We used a machine-learned model to estimate what the named method would give for every value below; these are not calculations or measurements. Some random noise has been added.

For the binding energy (drop in energy from two distant neutral defects to one neutral pair) for a defect pair in GaSb (F-43m) with Cr occupying one Ga site next to the H_Sb substitutional defect, the estimated HSE06 value is 0.6 eV.
Estimated HSE06 binding energy (energy released when two neutral defects form a neutral pair) for the Ru_Mo substitutional defect in the first coordination shell of Nb occupying one Mo site in monolayer MoS2: about 1.04 eV.
Note that the estimated HSE06 pair binding energy (neutral charge states, negative if unbound) for an empty As lattice site and Nb at a site normally held by In on neighbouring sites in In0.5Ga0.5As, with In and Ga in alternate (001) planes (the real alloy is mostly random) is 0.6 eV.
For the neutral-pair binding energy (positive when the pair is more stable than its separate neutral parts) for a complex of Sc occupying one Sn site and interstitial Co at nearest-neighbour separation in rutile SnO2, the estimated HSE06 value is 3.9 eV.
For the neutral-pair binding energy of one Ti atom in place of a host Si atom immediately neighbouring the Ru_i defect in 4H-SiC, estimated HSE06 yields about 1.2 eV.
Property: pair binding strength (energy by which the neutral pair lies below its separate neutral constituents); system: WSe2 (P63/mmc) with an extra Ti atom between lattice sites sitting right next to the Si_Se substitutional defect; estimated HSE06 value: about 2.5 eV.
For substitutional Al on the B site and Zn at an interstitial site side by side in BN (F-43m), the estimated HSE06 association energy (energy released on pairing, with all species neutral) is 1.06 eV.
The defect-pair binding energy (all species neutral, positive for attraction) that estimated HSE06 assigns to one Nb atom in place of a host N atom and the Al-on-N substitution in adjacent positions in the orthorhombic Si2N2O lattice is 0.47 eV.
Here the pair dissociation energy (energy needed to split the neutral pair into isolated neutral defects) for monolayer MoS2 with one Ga atom in place of a host Mo atom sitting right next to the Fe adatom is given by estimated HSE06 as 3.4 eV.
Modelling C (Fd-3m) with Y occupying one C site sitting right next to B occupying one C site (remark: all defects neutral) with estimated HSE06, one finds that the defect-pair binding energy is about 2.9 eV.
In estimated HSE06, the complex binding energy (sum of the two neutral formation energies minus that of the neutral pair) associated with an extra Mo atom between lattice sites with Bi substituting for O as its nearest neighbour in CeO2 (Fm-3m) is 1.3 eV.
The estimated HSE06 prediction for the binding energy (neutral pair relative to its separate neutral parts, positive if bound) of interstitial Au and one B atom in an interstitial position in adjacent positions in the θ-Al2O3 lattice is about 2.3 eV.
Entry for an interstitial Ag atom and a single Ti atom replacing Zn side by side in wurtzite ZnO: estimated HSE06 defect-pair binding energy (all species neutral, positive for attraction) = 0.2 eV.
Evaluating the association energy (energy released on pairing, with all species neutral) for the first-neighbour pair formed by the Mn interstitial and an interstitial Li atom in CaF2 (Fm-3m) with estimated HSE06 gives about 0.4 eV.
For the neutral complex binding energy of the Ni interstitial directly beside P on the C sublattice in 4H-SiC, estimated HSE06 yields about 1.5 eV.
